vanadium tetrasulphide (C2/c), neutral S vacancy, S-rich regime by ML-r2SCAN+rVV10 → ΔE$_f$ 0.77 eV
La$_2$Si$_2$O$_7$(001) covered by Sn(100) by ML-r2SCAN+rVV10 (remark: this method failed a lab check) → interface separation energy 0.57 J/m²